{"formula": "Au4CO4", "sg": "Cmc21", "case": "vacant O site", "xc": "ML-r2SCAN with HSE06 band edges", "remark": "further charges may be stable", "transition level above valence band (0/-1) [eV]": 1.36}
{"formula": "a-Nd0.5Zr0.5O1.5N0.17 on top of MoS2 monolayer", "xc": "ML-r2SCAN with hybrid band edges", "remark": "a learned potential made the glass; this method failed a lab check; 4f levels left out", "electron barrier [eV]": 2.95}